compound & space group & case & functional & remark & transition level ε(0/-) measured from the VBM [eV] \\
\hline
ZnWN2 & P63/mmc & Li on Zn's site & ML-DD-RSH-CAM & further charges may be stable & 0.00 \\